Surrogate-model predictions

We ran surrogate r2SCAN+rVV10 on the hexagonal close-packed osmium(0001)/orthorhombic BaPd(010) interface and found that its ideal work of separation (W_sep) is 1.73 J/m².
When the hexagonal cobalt(0001)/cubic Laves phase YRh2(111) interface is calculated with surrogate r2SCAN+rVV10, the ideal work of separation (W_sep) is 3.2 J/m².
We ran surrogate r2SCAN+rVV10 on the cubic strontium sulfide (100)/tetragonal iron(II) fluoride (001) interface and found that its ideal work of separation (W_sep) is 0.97 J/m².
We ran surrogate r2SCAN+rVV10 on the monoclinic Cu6Sn5(100)/cubic scandium trialuminide (110) interface and found that its ideal work of separation (W_sep) is 2.26 J/m².
When the body-centered cubic molybdenum(111)/orthorhombic Nb2B3(111) interface is calculated with surrogate r2SCAN+rVV10, the ideal work of separation (W_sep) is 4.01 J/m².
When I-42d CuGaSe2(110) on Pbam Bi2Al4O9(100) is calculated with surrogate r2SCAN+rVV10, the ideal work of separation (W_sep) is 0.5 J/m².
We ran surrogate r2SCAN+rVV10 on the L12 ScRh3(111)/tetragonal NbPd3(112) interface and found that its ideal work of separation (W_sep) is 4.68 J/m².
We ran surrogate r2SCAN+rVV10 on the MgCu2-type ZrW2(111)/CsCl-type HoRh(110) interface and found that its ideal work of separation (W_sep) is 3.92 J/m².
When the orthorhombic BaAg2(121)/α-Ti3SiC2(0001) interface is calculated with surrogate r2SCAN+rVV10, the ideal work of separation (W_sep) is 2.2 J/m².
When Fm-3m Rh(110) on F-43m AlP(100) is calculated with surrogate r2SCAN+rVV10 (remark: this method failed a lab check: work of separation), the ideal work of separation (W_sep) is 4.12 J/m².
When the trigonal nickel ditelluride (0001)/oP10-CrB4(100) interface is calculated with surrogate r2SCAN+rVV10, the ideal work of separation (W_sep) is 2.34 J/m².
When the trigonal Ti6O(0001)/orthorhombic SrSn(010) interface is calculated with surrogate r2SCAN+rVV10, the ideal work of separation (W_sep) is 1.57 J/m².
We ran surrogate r2SCAN+rVV10 on Pm-3n Nb3Sn(100) on Cmcm Ca3VN3(100) (remark: this method failed a lab check: work of separation) and found that its ideal work of separation (W_sep) is 1.51 J/m².
When the barium tungstate (101)/cobalt(0001) interface is calculated with surrogate r2SCAN+rVV10 (remark: this method failed a lab check: a work of adhesion's change between two substrates), the separation work is 0.55 J/m².
When the B35 CoSn(10-10)/orthorhombic ruthenium diphosphide (010) interface is calculated with surrogate r2SCAN+rVV10 (remark: this method failed a lab check: work of separation), the ideal work of separation (W_sep) is 3.16 J/m².
When the trigonal Ti6O(0001)/hexagonal SrCuAs(0001) interface is calculated with surrogate r2SCAN+rVV10 (remark: this method failed a lab check: work of separation), the ideal work of separation (W_sep) is 1.03 J/m².
When the tetragonal barium tritelluride (100)/tetragonal barium trisulfide (100) interface is calculated with surrogate r2SCAN+rVV10, the ideal work of separation (W_sep) is 0.44 J/m².
When P63/mmc Co(0001) on Pmn21 Ag3PS4(010) is calculated with surrogate r2SCAN+rVV10 (remark: this method failed a lab check: work of separation), the ideal work of separation (W_sep) is 1.68 J/m².
We ran surrogate r2SCAN+rVV10 on the body-centered cubic potassium(100)/orthorhombic calcium chloride (010) interface (remark: this method failed a lab check: work of separation) and found that its ideal work of separation (W_sep) is 0.27 J/m².
When the orthorhombic nickel monosilicide (001)/CuAu-type NbIr(110) interface is calculated with surrogate r2SCAN+rVV10, the ideal work of separation (W_sep) is 4.56 J/m².
We ran surrogate r2SCAN+rVV10 on the hexagonal ruthenium(0001)/monoclinic Ti8Se3(20-1) interface and found that its ideal work of separation (W_sep) is 4.94 J/m².
When the CrSi2-type niobium digermanide (10-10)/monoclinic bismuth vanadate (010) interface is calculated with surrogate r2SCAN+rVV10 (remark: this method failed a lab check: work of separation), the ideal work of separation (W_sep) is 1.55 J/m².
When Pm-3m Po(100) on Pnma GeS(001) is calculated with surrogate r2SCAN+rVV10 (remark: this method failed a lab check: work of separation), the ideal work of separation (W_sep) is 0.31 J/m².
When Im-3m Ta(110) on Pm-3m KTaO3(110) is calculated with surrogate r2SCAN+rVV10 (remark: this method failed a lab check: work of separation), the ideal work of separation (W_sep) is 2 J/m².